{"compound": "GaP0.875As0.125/Ge heterostructure on a (001) GaAs substrate", "method": "ML-HSE06 with spin–orbit coupling", "remark": "this method failed a lab check", "Ev(GaAs0.125P0.875) - Ev(Ge) [eV]": -0.79}
{"compound": "GaAs0.5625Sb0.4375/Si0.8125Ge0.1875 on AlAs0.55Sb0.45(001)", "method": "ML-HSE06 with spin–orbit coupling", "remark": "this method failed a lab check", "Ev(GaAs0.5625Sb0.4375) - Ev(Si0.8125Ge0.1875) [eV]": 0.14}
{"compound": "Al0.625In0.375P/In0.25Al0.25Ga0.5As0.3125Sb0.6875 heterostructure on a (001) AlP substrate", "method": "ML-HSE06 with spin–orbit coupling", "remark": "this method failed a lab check", "Ev(In0.375Al0.625P) - Ev(In0.25Al0.25Ga0.5As0.3125Sb0.6875) [eV]": -1.73}
{"compound": "GaAs0.5625Sb0.4375/In0.125Ga0.875As0.8125P0.1875 on InP(110)", "method": "ML-HSE06 with spin–orbit coupling", "remark": "this method failed a lab check", "Ev(GaAs0.5625Sb0.4375) - Ev(In0.125Ga0.875As0.8125P0.1875) [eV]": 0.29}
{"compound": "GaSb0.6875As0.3125/Ga0.625In0.375As heterostructure on a (001) InP substrate", "method": "ML-HSE06 with spin–orbit coupling", "remark": "this method failed a lab check", "Ev(GaAs0.3125Sb0.6875) - Ev(In0.375Ga0.625As) [eV]": 0.52}
{"compound": "GaSb/Al0.75In0.25Sb on InAs0.125P0.875(001)", "method": "ML-HSE06 with spin–orbit coupling", "remark": "this method failed a lab check", "Ev(GaSb) - Ev(Al0.75In0.25Sb) [eV]": 0.26}
{"compound": "In0.5625Al0.4375As0.5625Sb0.4375/InP0.75As0.25 heterostructure on a (001) InP substrate", "method": "ML-HSE06 with spin–orbit coupling", "remark": "this method failed a lab check", "Ev(In0.5625Al0.4375As0.5625Sb0.4375) - Ev(InAs0.25P0.75) [eV]": 0.64}
{"compound": "Zn0.1875Mg0.8125Se/In0.3125Al0.6875As on In0.5Al0.5As0.3125P0.6875(110)", "method": "ML-HSE06 with spin–orbit coupling", "remark": "this method failed a lab check", "Ev(Zn0.1875Mg0.8125Se) - Ev(In0.3125Al0.6875As) [eV]": -1.44}